The neutral Va_Cu defect in NiCu7 in Fm-3m (Cu-rich) was studied in ML-r²SCAN, where its defect formation enthalpy ΔH_f equals 1.19 eV.
The neutral Va_Ba defect in barium orthosilicate in P2_1/c (Ba-rich) was studied in ML-r²SCAN, where its defect formation enthalpy ΔH_f equals 9.21 eV.
The neutral Va_Cr defect in VCr5Ga2 in P-4m2 (Cr-rich) was studied in ML-r²SCAN, where its defect formation enthalpy ΔH_f equals 1.17 eV.
The neutral Va_Se defect in AgZn2BrSe4 in I-4 (Se-rich) was studied in ML-r²SCAN, where its defect formation enthalpy ΔH_f equals 1.12 eV.
Within ML-r2SCAN+rVV10, the neutral Va_Y defect in Y6ZnSb2 in P-62m (Y-rich) is found to have a defect formation enthalpy ΔH_f of 1.82 eV.
A neutral Ca vacancy in CaRh3Ga2 in P6/mmm (Ca-rich) was studied in ML-r²SCAN, where its defect formation enthalpy ΔH_f equals 4.06 eV.
The neutral Va_C defect in Ni12C5 in Pbam (C-rich) was studied in ML-r²SCAN, where its defect formation enthalpy ΔH_f equals -0.01 eV.
The neutral Va_Ir defect in TaFe2Ir in P4/mmm (Ir-rich) was studied in ML-r²SCAN, where its defect formation enthalpy ΔH_f equals 3.13 eV.
Within ML-r²SCAN, a neutral Cd vacancy in Li3Zn3Cd3Ge6P13 in P-1 (Cd-rich) is found to have a defect formation enthalpy ΔH_f of 2.30 eV.
The neutral Va_Ce defect in CeYMg9 in P6_3/mmc (Ce-rich) was studied in ML-r²SCAN, where its defect formation enthalpy ΔH_f equals 2.22 eV.
The neutral Va_Be defect in Mg3BePo4 in P-43m (Be-rich) was studied in ML-r2SCAN+rVV10, where its defect formation enthalpy ΔH_f equals 1.83 eV.
Within ML-r²SCAN, a neutral O vacancy in Cd6Ru3O14 in P3 (O-rich) is found to have a defect formation enthalpy ΔH_f of 1.62 eV.
Within ML-r²SCAN, the neutral Va_Bi defect in bismuth(III) telluride in R-3m (Bi-rich) is found to have a defect formation enthalpy ΔH_f of 2.21 eV.
The neutral Va_O defect in monoclinic Nb12WO33 (O-rich) was studied in ML-r²SCAN, where its defect formation enthalpy ΔH_f equals 3.98 eV.
Within ML-r²SCAN, the neutral Va_Cu defect in SrCuIn6 in P4/mmm (Cu-rich) is found to have a defect formation enthalpy ΔH_f of 0.30 eV.
Within ML-r²SCAN, the neutral Va_K defect in K(H2S)(SH) in Cmc2_1 (K-rich) is found to have a defect formation enthalpy ΔH_f of 4.19 eV.
Within ML-r2SCAN+rVV10, a neutral Ag vacancy in TlAgCd2S4 in P2221 (Ag-rich) is found to have a defect formation enthalpy ΔH_f of 1.24 eV.
The neutral Va_Ag defect in AgZn2GaS4 in I-42m (Ag-rich) was studied in ML-r2SCAN+rVV10, where its defect formation enthalpy ΔH_f equals 1.29 eV.
A neutral Fe vacancy in PaAl7Ga2Fe in Cmcm (Fe-rich) was studied in ML-r²SCAN, where its defect formation enthalpy ΔH_f equals 2.17 eV.
The neutral Va_Ca defect in Sr3CaRhO6 in P2_1 (Ca-rich) was studied in ML-r²SCAN, where its defect formation enthalpy ΔH_f equals 6.80 eV.
The neutral Va_Be defect in Tc2MnBe16 in R3m (Be-rich) was studied in ML-r²SCAN, where its defect formation enthalpy ΔH_f equals 1.19 eV.
The neutral Va_C defect in Ta4AlC2S in P-6m2 (C-rich) was studied in ML-r²SCAN, where its defect formation enthalpy ΔH_f equals 1.43 eV.
Within ML-r²SCAN, the neutral Va_Fe defect in Y2Fe3 in Cmce (Fe-rich) is found to have a defect formation enthalpy ΔH_f of 1.12 eV.
The neutral Va_In defect in Zn4In7Sb in Fm-3m (In-rich) was studied in ML-r²SCAN, where its defect formation enthalpy ΔH_f equals 0.25 eV.